Note: every value here is a machine-learned estimate of the named method's result; none was calculated or measured. Some random noise has been added.

Note on a film of Ag(111) on C-ended tungsten carbide-type WC(0001) with 1.2e15 atoms/cm² of Cl at the interface (remark: this method has passed no lab check, and failed one on pairs that react): relaxed work of separation (impurity left on the energetically preferred surface) with ML-predicted r2SCAN+rVV10 is 0.6 J/m².
Checked the ML-predicted HSE06 neutral-pair binding energy for Ta at an interstitial site in the first coordination shell of an interstitial C atom in SiGe, ordered as zinc blende (the real alloy is random) and got 1.3 eV.
The ML-predicted HSE06 result for the overall cluster binding energy (all species neutral, positive when more stable than the fully separated parts) of a vacancy whose nearest neighbours include one Sb and two As in silicon is 4.8 eV.
The ML-predicted HSE06 value of the interstitial trapping energy (energy before capture minus energy after, neutral charge states throughout) for one Zn atom in an interstitial position held at a monovacancy with two Al substituted in its first shell in silicon is 3.4 eV.
The ML-predicted r2SCAN+rVV10 result for the relaxed film-substrate work of separation of TiN(001) on Zr-ended orthorhombic perovskite-type SrZrO3(010) with F at a dose of 1.3e15 cm^-2 between them (remark: this method failed a lab check: a work of adhesion's change between two substrates) is 1.41 J/m².
The pair dissociation energy (energy needed to split the neutral pair into isolated neutral defects) for an interstitial Ti atom with substitutional Si on the As site as its nearest neighbour in InGaAs2 (P-4m2), according to ML-predicted HSE06, is 1.6 eV.
In this work, the film-substrate work of separation (including relaxation, with the impurity remaining on the surface where it is more stable) for Ru(0001) on rutile-type TiO2(110) with C at 7.8 atoms per nm² trapped beneath the film (remark: this method failed a lab check: a work of adhesion's change between two substrates) at the ML-predicted r2SCAN+rVV10 level is 1.6 J/m2.
Our ML-predicted r2SCAN+rVV10 estimate of the relaxed film-substrate work of separation for Y(0001) in contact with Mo-ended CuAl2-type Mo2B(001) across an interface containing S at a coverage of 0.62 ML (remark: this method has passed no lab check, and failed one on pairs that react) is about 2.65 J/m².
ML-predicted r2SCAN | Cl at an interstitial site at the interface that Si(111) forms with Y5Ge3 (Mn5Si3 type) (remark: an idealized interface) | segregation energy (minimum dopant energy over interface sites minus its energy within the semiconductor) | about -5.4 eV
We consider As occupying one O site and Ge occupying one Hf site side by side in HfSiO4 (I41/amd), for which the ML-predicted HSE06 complex binding energy (sum of the two neutral formation energies minus that of the neutral pair) is 2.42 eV.
With ML-predicted HSE06, the neutral-state binding energy for an extra Sc atom on the monolayer directly beside a single Ni adatom in monolayer MoS2 is 1.24 eV.
For CoAl(110) in contact with Hf-ended aluminium diboride-type HfB2(0001) across an interface containing 9.4 H atoms per square nanometre (remark: this method has passed no lab check, and failed one on pairs that react), the separation energy per unit area (after relaxation, impurity kept on the side that minimizes the energy) expected from ML-predicted r2SCAN+rVV10 is 2.9 J/m².
In the ML-predicted HSE06 description of a monovacancy with three Ga and one As substituted in its first shell in Ge, the overall cluster binding energy (all species neutral, positive when more stable than the fully separated parts) is 3.28 eV.
The ML-predicted HSE06 value of the pairwise binding energy for Hf occupying one Ge site and the Si vacancy on neighbouring sites in SiGe, ordered as zinc blende (the real alloy is random) (remark: all defects neutral) is about 2.60 eV.
Note on Pt on Ge(001) with Zn at an interstitial site at the interface (remark: an idealized interface): minimum segregation energy (interface minus semiconductor interior, at the most favourable site) with ML-predicted r2SCAN is -2.3 eV.
Result for substitutional Zn on the Ge site at an interface site in the W/Ge(110) stack (remark: an idealized interface), ML-predicted r2SCAN level, segregation energy (energy change on moving the dopant from inside the semiconductor to its most stable interface site): -0.7 eV.
Applied to the Se_Si substitutional defect sitting between the HfZn2 (relaxed from COD 7221109) film and the Si(110) surface (remark: an idealized interface), ML-predicted r2SCAN gives the interfacial segregation energy (energy at the preferred interface site, taking the semiconductor interior as zero) as -2.1 eV.
